Estimates for ideal, clean interfaces

| compound | method | ideal work of separation (W_sep) [J m⁻²] |
|---|---|---|
| F-43m LiZnP(110) on Cmcm Sr2Ta2O7(010) | ML-r2SCAN+rVV10 | 1 |